Estimates, from a fitted model

Columns: ML-estimated fundamental gap [eV]; ML-estimated shear modulus [gigapascals]; ML-estimated thermal conductivity [W/(m K)]
Ga4SnS5.6Se1.4, 2.9 20 1.25
Sn0.99Bi0.01O2, 3.8 100 79
Ta2Tl2.12Y1.88Se11, 1.0 14 0.74
AlDy3O3F6, 7.6 63 2.35
MoO0.5Se1.5, 1.5 36 15.9
AgSmCaTe3, 1.3 20 0.84
Ga0.95Al0.05PO4, 7.0 28 3.51
In2Te0.03Se2.97, 1.7 14 1.21